Estimated by a model fitted to DFT

HfZrO$_{4}$ in Pc, defect pair of a nitrogen substitutional on oxygen and an oxygen interstitial, chemically ordered alloy
functional: estimated hybrid DFT (HSE06)
association energy (neutral defects, positive = bound): 1.3 eV

GaP in F-43m, interstitial antimony diffusion, zinc-blende, +1 charge state
functional: ML-estimated DFT (r2SCAN)
migration barrier: 1.01 eV

c-In$_{2}$O$_{3}$, defect pair of a copper substitutional on indium and a nitrogen interstitial
functional: estimated hybrid DFT (HSE06)
association energy ($\mathrm{Cu_{In}}^{-}$ + $\mathrm{N_{i}}^{2+}$ → ($\mathrm{Cu_{In}}$–$\mathrm{N_{i}}$)$^{+}$, positive = bound): 2.63 eV

Y2O3 in Ia-3, W migration by the interstitial mechanism, bixbyite, charge +4
functional: surrogate hybrid DFT (HSE06)
migration barrier: 2.27 eV